Estimates, from a fitted model

# ML-estimated band gap [eV]; ML-estimated bulk modulus [GPa]
BaHgGeSe₃.₂S₀.₈ (Ama2, No. 40): 2.57, 31.0
BiCs₂Br₅ (Pnma, No. 62): 2.65, 11.0
TlEuBr3: 2.48, 20.2
TlAl₃K₂Se₆: 2.47, 20.6
Ge₀.₃₁Pb₀.₆₉Se: 0.36, 47.2
SnSmKSe₄: 1.88, 22.9
Li₁.₉₈Tl₀.₀₂Se: 3.44, 33.6
Na4Cu9(SbS3)4: 1.68, 39.9
NbSmSr₂O₆: 3.86, 135
CoBr₁.₉₂Cl₀.₀₈: 3.68, 16.6
La₃SbBr₃O (P2₁/m, No. 11): 1.20, 38.3
GeB₃ (Imma, No. 74): 1.97, 141
Ni₀.₁GeO₁.₉ (P3₁21, No. 152): 4.30, 59
SnHgBaO₄: 2.80, 101
Zn₀.₆Hg₀.₄Ir₂S₄: 1.21, 124
Nd0.7Pr0.3ZnAsO: 1.67, 86
ZnSiTe₃ (P2₁/c, No. 14): 1.37, 29.2
Sr₀.₀₅Ba₀.₉₅TeCuF: 2.36, 50
Fe₂Sn₄N₄Br₅ (I4/m, No. 87): 1.81, 30.7
InAlS₃: 2.85, 36.6
NdNa₃Si₂O₇: 5.62, 76
Hg₃Sn₂Na₂Se₈: 1.81, 23.0
Yb2Zn3Ge3P8: 1.15, 73
CuTmO₂: 3.59, 135